Estimates for ideal, clean interfaces

| compound | method | remark | ideal work of separation [J m⁻²] |
|---|---|---|---|
| Pnnm CuSe2(010) on P42/mnm MgSb2O6(001) | surrogate r2SCAN+rVV10 | this method failed a lab check: work of separation | 0.5 |
| LaRh2 (100)/PrMg2 (100) stack | surrogate r2SCAN+rVV10 | - | 2.9 |